ML-r²SCAN+rVV10 gives melt-quenched amorphous Ti<sub>0.56</sub>In<sub>0.44</sub>O<sub>x</sub> (remark: a learned potential made the glass) a Young's modulus of 115 GPa.
ML-r²SCAN+D3 predicts that melt-quenched amorphous Ge–Te–S (24 at.% Ge, 10 at.% Te and 66 at.% S) (remark: a learned potential made the glass) has an energy of formation of -0.16 eV/atom.
ML-r²SCAN predicts that Tl dissolved in Ta at 550 K has a free energy change per solute atom on segregation from the bulk to grain boundaries of -0.53 eV.
ML-r²SCAN+D4 predicts that CaCsIn<sub>3</sub>Po<sub>2</sub> in #150 has a bulk elastic modulus of 20.7 GPa.
ML-HSE06 with spin-orbit coupling where it matters, averaged at 300 K, over all directions predicts that CuPSZn<sub>2</sub> in #143 has a HSE06 mean hole effective mass m<sub>h</sub>* of 0.53 m_e.
ML-r²SCAN+rVV10 gives O<sub>4</sub>PrScTeZn<sub>2</sub> in #9 an elastic shear modulus of 41.4 GPa.
ML-r²SCAN gives one copper and one terbium atom with their lattice sites swapped in B<sub>8</sub>CuO<sub>16</sub>Tb<sub>2</sub> in #14 (charge: 0) a site-exchange energy for two neighboring atoms of 3.08 eV.
an ML model of a dielectric-dependent hybrid+SOC gives Pb<sub>0.5</sub>Ba<sub>0.5</sub>HfO<sub>3</sub>/LaInO<sub>3</sub>, coherently strained to (001)-oriented BaZrO<sub>3</sub> (remark: this method failed a lab check) a valence band discontinuity ΔE<sub>v</sub> (positive if higher in Ba<sub>0.5</sub>Pb<sub>0.5</sub>HfO<sub>3</sub>) of 0.26 eV.
ML-r²SCAN on a learned potential's paths gives V<sub>Ge</sub> migration in GeNbO<sub>4</sub> in #2 (ion charge: 1, path: the easiest) an activation energy for migration of 1.56 eV.
ML-r²SCAN with HSE06's shift gives melt-quenched amorphous Si<sub>0.59</sub>Lu<sub>0.21</sub>Al<sub>0.2</sub>O<sub>x</sub> (remark: a learned potential made the glass; this method failed a lab check) an estimated Tauc gap energy E<sub>T</sub> of 6.40 eV.
ML-r²SCAN+rVV10 with HSE06 band edges gives R-3m RbDyO<sub>2</sub>(10-14) on I4/mcm SrS<sub>2</sub>(112) (remark: 4f levels left out) a valence band discontinuity ΔE<sub>v</sub> (positive if higher in RbDyO<sub>2</sub>) of -1.77 eV.
ML-r²SCAN+rVV10 with HSE06 band edges gives the HfTe<sub>2</sub>/1L PtS<sub>2</sub> contact (remark: this method failed a lab check) a Schottky barrier Φ<sub>n</sub> of 0.68 eV.
ML-HSE06+SOC predicts that Ga<sub>0.25</sub>In<sub>0.75</sub>P/In<sub>0.9375</sub>Ga<sub>0.0625</sub>As<sub>0.625</sub>P<sub>0.375</sub>, coherently strained to (001)-oriented InP (remark: this method failed a lab check) has a conduction band discontinuity ΔE<sub>c</sub> (positive if higher in In<sub>0.9375</sub>Ga<sub>0.0625</sub>As<sub>0.625</sub>P<sub>0.375</sub>) of -0.35 eV.
ML-r²SCAN+U predicts that Mn2TlInF6 in P-1 has a hole effective mass m<sub>h</sub>* of 4.2 m_e.
an ML model of a dielectric-dependent hybrid+SOC gives BiScO<sub>3</sub>/SrSnO<sub>3</sub>, coherently strained to (001)-oriented GdScO<sub>3</sub> (remark: this method failed a lab check) a valence band discontinuity ΔE<sub>v</sub> (positive if higher in BiScO<sub>3</sub>) of 1.55 eV.
ML-r²SCAN gives MgIn2Ge in P6mm an estimated bandgap of 0.00 eV.